Please note that all values here are machine-learned estimates of the indicated method's results, not actual calculations or measurements. Some random noise has been added.

ML-predicted HSE06 | the Pt_i defect directly beside Sn occupying one W site in bulk 2H-WSe2 | binding energy (cost of moving the two defects far apart, all species neutral) | 1.38 eV
Applied to Si substituting for O paired with interstitial Ta at nearest-neighbour distance in Y2O3 (remark: all defects neutral), ML-predicted HSE06 gives the defect-pair binding energy as about 4.2 eV.
What does ML-predicted HSE06 give for the pair binding energy (energy of the isolated neutral defects minus that of the neutral pair) of MoS2 (P63/mmc) containing Se on the S sublattice and the O_i defect as nearest neighbours? 0.4 eV.
What does ML-predicted HSE06 give for the neutral-pair binding energy of Te substituting for P and Cl on the P sublattice on neighbouring sites in InP (F-43m)? about 0.0 eV.
Going by ML-predicted HSE06, the defect binding energy (pair and separate parts all uncharged, positive means bound) for an extra Pt atom between lattice sites and a single Y atom replacing Hf side by side in hafnon, HfSiO4 should be 5.8 eV.
What does ML-predicted HSE06 give for the association energy (energy released on pairing, with all species neutral) of substitutional La on the Ca site directly beside Pt occupying one Ca site in CaF2? 1.9 eV.
For a pair of adjacent defects in Al2O3 (R-3c) comprising a single F interstitial and an extra Ru atom between lattice sites, ML-predicted HSE06 gives the binding energy (separated minus paired, all defects neutral) as 5.7 eV.
The ML-predicted HSE06 data give the complex binding energy (sum of the two neutral formation energies minus that of the neutral pair) for a complex of Ge occupying one In site and Sb on the In sublattice at nearest-neighbour separation in InGaAs2 as -0.4 eV.
For the binding energy of a defect pair in zinc-blende ZnSe with one Fe atom in place of a host Zn atom next to one As atom in place of a host Se atom (remark: all defects neutral), ML-predicted HSE06 yields about 2.8 eV.
Question: For the defect formed when a vacancy on the In sublattice captures an interstitial N atom in In0.5Ga0.5As, with In and Ga in alternate (001) planes (the real alloy is mostly random), what is the association energy (energy released on pairing, with all species neutral) in ML-predicted HSE06? Answer: 1.40 eV.
What does ML-predicted HSE06 give for the neutral complex binding energy of the nearest-neighbour pair of the Ge_In substitutional defect and Al at an interstitial site in zinc-blende InP? -0.2 eV.
For a system consisting of S at a site normally held by N immediately neighbouring the Sr_B substitutional defect in bulk hexagonal BN, the ML-predicted HSE06 neutral-state binding energy is about 6.09 eV.
Note on an extra Zr atom between lattice sites and F at a site normally held by O in adjacent positions in the Y2O3 (Ia-3) lattice: pair dissociation energy (energy needed to split the neutral pair into isolated neutral defects) with ML-predicted HSE06 is -0.4 eV.
The short answer is that the ML-predicted HSE06 pair binding energy for P at a site normally held by Hf next to a single Sn atom replacing Hf in monoclinic HfO2 (remark: all defects neutral) is 0.8 eV.
ML-predicted HSE06 neutral-pair binding energy for O on the C sublattice in the first coordination shell of As on the Si sublattice in SiC (P63mc): 1.4 eV.
For the pairing energy (isolated neutral defects minus neutral pair, positive if bound) of the Zr_C substitutional defect with Mo occupying one C site as its nearest neighbour in C, ML-predicted HSE06 yields 0.5 eV.
The ML-predicted HSE06 value of the pair binding energy (energy of the isolated neutral defects minus that of the neutral pair) for the Ag interstitial with an empty La lattice site as its nearest neighbour in LaAlO3 is 8.7 eV.
Going by ML-predicted HSE06, the association energy (energy released on pairing, with all species neutral) for a defect pair in tetragonal SrTiO3 with the Al_i defect next to the Nb_Sr substitutional defect should be about 2.5 eV.
